{"formula": "ZrO2 covered by crystalline TaWN2, with 4.5 O/nm² at the interface", "xc": "ML-r2SCAN", "remark": "a learned potential made the glass; this method failed a lab check", "effective metal work function [eV]": 4.44}
{"formula": "ZrO2 covered by crystalline Mo3AlC4", "xc": "ML-r2SCAN", "remark": "a learned potential made the glass; this method failed a lab check", "effective metal work function [eV]": 3.92}
{"formula": "HfSiO4 covered by Ir3Ti, with 2 O/nm² at the interface", "xc": "ML-r2SCAN", "remark": "a learned potential made the glass; this method failed a lab check", "effective metal work function [eV]": 5.01}
{"formula": "ZrO2 covered by CdTl", "xc": "ML-r2SCAN", "remark": "a learned potential made the glass; this method failed a lab check", "effective metal work function [eV]": 3.88}
{"formula": "Al2O3 covered by largely disordered CuHf, with 7 O/nm² at the interface", "xc": "ML-r2SCAN", "remark": "a learned potential made the glass; this method failed a lab check", "effective metal work function [eV]": 3.72}
{"formula": "ZrO2 covered by largely disordered AlHf, with 4.5 O/nm² at the interface", "xc": "ML-r2SCAN", "remark": "a learned potential made the glass; this method failed a lab check", "effective metal work function [eV]": 3.58}
{"formula": "HfO2 covered by crystalline Mo3TaC4, with 2 O/nm² at the interface", "xc": "ML-r2SCAN", "remark": "a learned potential made the glass; this method failed a lab check", "effective metal work function [eV]": 4.40}
{"formula": "Sr3W on amorphous HfO2", "xc": "ML-r2SCAN", "remark": "a learned potential made the glass; this method failed a lab check", "effective metal work function [eV]": 3.25}
{"formula": "Al2O3 covered by Fe3Cr, with 2 O/nm² at the interface", "xc": "ML-r2SCAN", "remark": "a learned potential made the glass; this method failed a lab check", "effective metal work function [eV]": 4.50}
{"formula": "Mo3La on amorphous Al2O3", "xc": "ML-r2SCAN", "remark": "a learned potential made the glass; this method failed a lab check", "effective metal work function [eV]": 3.44}
{"formula": "crystalline VC on amorphous ZrO2 with 2 O/nm² between them", "xc": "ML-r2SCAN", "remark": "a learned potential made the glass; this method failed a lab check", "effective metal work function [eV]": 4.05}
{"formula": "Al2O3 covered by crystalline In", "xc": "ML-r2SCAN", "remark": "a learned potential made the glass; this method failed a lab check", "effective metal work function [eV]": 3.95}